Within ML-r2SCAN meta-GGA, CdAl2SiN4 (#121) is found to have an ε∞ (r2SCAN) of 4.82. Within ML-r²SCAN+U, NaCeF4 (#62) (remark: without LO-TO splitting) is found to have a highest Γ-point phonon frequency of 438 cm-1. A neutral silver vacancy defect in Ga12Ag6BiTa5Te24 (#22) (Ag-rich) was studied in ML-r²SCAN+rVV10, where its formation enthalpy equals 0.21 eV. Within ML-HSE06 + SOC, the SiGe (93.75% Ge)–SiGe (25% Ge) heterointerface, pseudomorphic on Si(001) (remark: this method failed a lab check) is found to have a conduction band step from the first layer to the second layer of -0.28 eV. Within ML-r²SCAN+D3, a-Te-Si-Ge (17 at.% Si and 14 at.% Ge, balance Te) (remark: a learned potential made the glass) is found to have an energy of formation of 0.05 eV per atom. Within ML-r²SCAN with HSE06's shift, a-Ge-As-Te-Se (17 at.% As, 16 at.% Te and 13 at.% Se, balance Ge) (remark: a learned potential made the glass; this method failed a lab check) is found to have a predicted Tauc gap energy ET of 0.42 eV. The (01-12) surface of Fe3Ga7N10 (R3m) was studied in ML-r2SCAN meta-GGA, where its surface energy equals 1.75 J/m^2. Within ML-r2SCAN meta-GGA, SrAu4ZnIn (I-4m2) is found to have a predicted band gap Eg of 0.00 eV. SrTiN2 (P2/c) (temperature: 300) was studied in ML-r2SCAN meta-GGA, where its κL (avg., isotopically pure, 300 K, r2SCAN-BTE) equals 4.4 W/m·K. cobalt monoaluminide(221) (#221) was studied in ML-r²SCAN+rVV10, where its work function φ equals 4.57 eV. amorphous Si61Ca21B18 oxide was studied in ML-r²SCAN+rVV10 (remark: a learned potential made the glass), where its density (d) equals 2.43 g/cm3. Within ML-r2SCAN meta-GGA, Ag2Cu3O6 (C2/m) is found to have a shear modulus G of 21.3 GPa. A single aluminum impurity atom in molybdenum (#229) was studied in ML-r2SCAN meta-GGA, where its solution energy E_sol (elemental solute reference) equals -0.65 eV. Within ML-r2SCAN meta-GGA, MgMo2In2 (#59) is found to have a shear modulus G of 55 GPa. Within ML-r²SCAN and r²SCAN+rVV10, Ca2ZnP2 (#72) is found to have an εs of 18.3. Within ML-r²SCAN with HSE06 band edges, a Mg2Er contact on GaSb(110) (remark: this method failed a lab check; 4f levels left out) is found to have a Schottky barrier to the conduction band of 0.25 eV. A neutral selenium vacancy defect in Mg2SeO (#166) (Se-rich) was studied in ML-r2SCAN meta-GGA, where its formation enthalpy equals 4.24 eV. HfNi2Si2 on GaSb(110) was studied in ML-r²SCAN with HSE06 band edges (remark: this method failed a lab check), where its Schottky barrier to the conduction band equals 0.33 eV. a-Ge-Te-Sb-Se (34 at.% Te, 24 at.% Sb and 4 at.% Se, balance Ge) was studied in ML-r²SCAN+rVV10 (remark: a learned potential made the glass), where its density (d) equals 5.63 g/cm3. Within ML-r²SCAN+rVV10, Tb2SnSe4 (#10) is found to have a bulk modulus B of 48.9 GPa. Ca3Ge5(010) (#63) was studied in ML-r2SCAN meta-GGA, where its work function φ equals 3.00 eV. LiYI4 (#10) was studied in ML-r2SCAN meta-GGA, where its hole effective mass equals 1.07 m₀. Within ML-r2SCAN meta-GGA, a neutral palladium vacancy defect in Pd3Ta (#62) (Pd-rich) is found to have a formation enthalpy of 1.96 eV. Within ML-r2SCAN meta-GGA, the (210) surface of TaVW2 (Fm-3m) is found to have a surface energy of 3.36 J/m^2. Antisite oxygen on the fluorine sublattice in LaAl2O4F (#145) was studied in ML-r²SCAN with HSE06 band edges (remark: further charges may be stable), where its (0/−) charge transition level above the VBM equals 1.61 eV. Within ML-HSE06 hybrid DFT, Cd2Mg2Te3Se (#5) is found to have a high-frequency dielectric constant ε∞ of 5.75. KPbSmO4 (#91) was studied in ML-HSE06 hybrid DFT (remark: 4f levels left out), where its predicted band gap Eg equals 3.00 eV. R-3m NaTmS2(10-14) on Fm-3m RbF(100) was studied in ML-r²SCAN+rVV10 with HSE06 band edges (remark: 4f levels left out), where its valence band step from the substrate to the film equals 4.60 eV. MgTa4Pt5 (#123) was studied in ML-r2SCAN meta-GGA, where its resistivity ρ at 300 K equals 12.4 micro-ohm cm. Within ML-r²SCAN with HSE06 band edges, antisite aluminum on the gallium sublattice in ordered Ga0.5Al0.5P (#160) (in the growth that favours it most) (remark: further charges may be stable) is found to have a formation energy (EF = Eg/2) of -0.02 eV. P-3m1 NiTe2(0001) on P-3m1 Tm2O2S(0001) was studied in ML-r²SCAN+rVV10 with HSE06 band edges (remark: this method failed a lab check; 4f levels left out), where its Schottky barrier to the conduction band equals 2.85 eV. Within ML-r2SCAN meta-GGA, Zr5Ge4(110) (#92) is found to have a work function φ of 4.23 eV.